# Neural-network predictions for materials that may not exist (not calculations)

* PoS2Sc2 (space group Immm, orthorhombic): ML-r²SCAN+rVV10 electron density of states mass 1.42 m_e
* GaIr8Pd3 (space group R3m, rhombohedral): ML-DFT-r2SCAN interband ε2 (2 eV) 30.5
* Ba2TaZn3 (space group Cmmm, orthorhombic): ML-DFT-r2SCAN reflectance (650 nm) 50.5 %
* IrMn2Pd5Sn3Sr4 (space group P6/mmm, hexagonal): ML-DFT-r2SCAN permittivity at 633 nm (ε1) -1.6
* Pt3Te2 (space group P-3m1, trigonal): ML-DFT-r2SCAN absorption of a small sphere in water (700 to 1350 nm) 4.79 μm²/μm³
* P4/mmm CoPt(100) on P4/nmm BiOF(001): ML-r²SCAN+rVV10 shortest distance across 2.10 Å
* MgSnSr2 (space group Fm-3m, cubic): ML-DFT-r2SCAN interband ε2 (3 eV) 8.0
* Y2Sn14Ga3 (space group R-3m): ML-DFT-PBEsol Young's modulus 49.5 GPa